Rough figures, taken from calculations and perturbed at random.

For Sn substituting for Ge or Si at the Si/Si₀.₇₅Ge₀.₂₅(001) interface (2D concentration of 1.66×10¹⁴ atoms per cm²) (remark: the alloy is an ordered stand-in), the approximate hybrid DFT (HSE06) dopant segregation energy (interface minus Si bulk) is -0.02 eV.
We consider Te in place of Ge or Si at the interface of Ge on Si(110) (1.59×10¹⁴ per cm²), for which the approximate hybrid DFT (HSE06) dopant segregation energy (interface minus Ge bulk) is about 0.0 eV.
As for B substituting for Al or Ga at the Al₀.₅Ga₀.₅As/GaAs(001) interface (2D concentration of 1.56×10¹⁴ atoms per cm²), the impurity segregation energy (interface minus bulk Al₀.₅Ga₀.₅As) with approximate hybrid DFT (HSE06) comes out at -0.05 eV.
At the approximate DFT (r2SCAN) level, the dopant segregation energy (interface minus Si bulk) for an interfacial Te_Ge or Te_Si defect in the Si₀.₅Ge₀.₅/Si(110) heterostructure (2D concentration of 1.19×10¹⁴ atoms per cm²) (remark: the alloy is an ordered stand-in) is about -0.07 eV.
For the dopant segregation energy (interface minus Si bulk) of Be substituting for Ge or Si at the Si/Si₀.₇₅Ge₀.₂₅(001) interface (2D concentration of 1.66×10¹⁴ atoms per cm²) (remark: the alloy is an ordered stand-in), approximate hybrid DFT (HSE06) yields -0.4 eV.
As for Zn substituting for Al or Ga at the Al₀.₂₅Ga₀.₇₅As/GaAs(001) interface (2D concentration of 1.56×10¹⁴ atoms per cm²), the impurity segregation energy (interface minus bulk Al₀.₂₅Ga₀.₇₅As) with approximate DFT (r2SCAN) comes out at about -0.09 eV.
Method: approximate hybrid DFT (HSE06); property: impurity segregation energy (interface minus bulk In₀.₅Al₀.₅As); structure: B substituting for Al or In at the In₀.₅Al₀.₅As/InP(001) interface (2D concentration of 1.43×10¹⁴ atoms per cm²); value: about -0.15 eV.
In the approximate hybrid DFT (HSE06) description of Sb in place of As at the interface of Al0.25Ga0.75As on GaAs(001) (1.56×10¹⁴ per cm²), the impurity segregation energy (interface minus bulk Al₀.₂₅Ga₀.₇₅As) is -0.05 eV.
Based on approximate DFT (r2SCAN), the dopant segregation energy (interface minus Ge bulk) for P in place of Ge or Si at the interface of Ge on Si(110) (0.8×10¹⁴ per cm²) is estimated at about -0.02 eV.
Q: What is the approximate DFT (r2SCAN) dopant segregation energy (interface minus Si bulk) for an interfacial As_Ge or As_Si defect in the Si₀.₇₅Ge₀.₂₅/Si(110) heterostructure (2D concentration of 0.6×10¹⁴ atoms per cm²) (remark: the alloy is an ordered stand-in)? A: 0.0 eV.
The approximate hybrid DFT (HSE06) number for the impurity segregation energy (interface minus bulk Si₀.₅Ge₀.₅) of an interfacial B_Ge or B_Si defect in the Si₀.₅Ge₀.₅/Si(001) heterostructure (2D concentration of 1.69×10¹⁴ atoms per cm²) (remark: the alloy is an ordered stand-in) is about 0.09 eV.
For substitutional Se on the As site at the Al₀.₅Ga₀.₅As/GaAs(001) interface (2D concentration of 1.56×10¹⁴ atoms per cm²), we find the approximate DFT (r2SCAN) impurity segregation energy (interface minus bulk Al₀.₅Ga₀.₅As) to be 0.02 eV.
Based on approximate DFT (r2SCAN), the dopant segregation energy (interface minus Ge bulk) for Sb in place of Ge at the interface of GaAs on Ge(001) (1.55×10¹⁴ per cm²) is estimated at -0.04 eV.
Q: What is the approximate DFT (r2SCAN) impurity segregation energy (interface minus bulk GaAs) for Be in place of Al or Ga at the interface of Al0.5Ga0.5As on GaAs(001) (0.78×10¹⁴ per cm²)? A: 0.09 eV.
The approximate DFT (r2SCAN) number for the impurity segregation energy (interface minus bulk In₀.₅Ga₀.₅P) of substitutional Se on the P site at the In₀.₅Al₀.₅P/In₀.₅Ga₀.₅P(001) interface (2D concentration of 1.55×10¹⁴ atoms per cm²) is 0.0 eV.
